Rough figures, taken from calculations and perturbed at random

crystal, system, method, remark, result
α-Al2O3, Hf on Al's site next to La on Al's site, approximate HSE06, -, ε(0/-1) − E_V 8.1 eV
polar orthorhombic HfO2, nearest-neighbor pair of Si on the Hf site and Mg replacing a Hf atom, approximate HSE06, the host may rearrange around Mg_Hf–Si_Hf(0); the host may rearrange around Mg_Hf(0), binding energy of the neutral pair 1.44 eV